Calculated results with some random noise added

* SiGe, ordered as zinc blende (the real alloy is random), interstitial Cr atoms [+1], unpaired electrons: 5: approximate r2SCAN migration energy (in all three dimensions) 0.09 eV
* 4H-SiC (P63mc), single O interstitial and the N_i defect on neighbouring sites: approximate HSE06 (remark: N_i–O_i can rearrange into a lower defect; N_i can rearrange into a lower defect) binding energy for N_i(-1) + O_i(0) → N_i–O_i(-1) 2.21 eV
* crystalline InGaZnO4, with Ga and Zn ordered in rows, Sn atom occupying a Ga site next to an O interstitial: approximate HSE06 binding energy of the -1 complex 1.75 eV
* wurtzite AlN, Li on Al's site next to Y on Al's site: approximate HSE06 pair binding energy at total charge -2 0.3 eV